Surrogate-model predictions

cubic RuAl(100) on an orthorhombic KAs(001) substrate by surrogate r²SCAN+rVV10 (remark: this method failed a lab check: work of separation) → work of separation 1.88 J/m²